Machine-learning estimates for possibly hypothetical materials:

ML-r2SCAN run on A15 W, Ga in dilute solid solution finished: solution energy relative to the elemental solute = 0.50 eV
ML-PBE0 run on GdHfNpO6 (Pca21), carbon substitutional on oxygen (remark: further charges may be stable) finished: E(0/−1) - E_VBM = 2.49 eV